1. V(110) on ZnF2(110) (rutile structure): ML-r2SCAN+rVV10 with HSE06 band edges electron barrier 1.34 eV
2. triclinic Li2LaBiMo4O16 [P-1]: ML-DFT (r2SCAN) formation energy -2.33 eV/atom
3. R-3m NaRhO2(0001) with a P-3m1 Ta2C(10-10) overlayer: ML-r2SCAN+rVV10 (remark: this method failed a lab check) work of separation 1.52 J/m²
4. I4/mmm Pr2O2Te(101) on a Pnma TaVO5(010) substrate: ML-r2SCAN+rVV10 with HSE06 band edges (remark: 4f levels left out) valence offset (film less substrate) 3.22 eV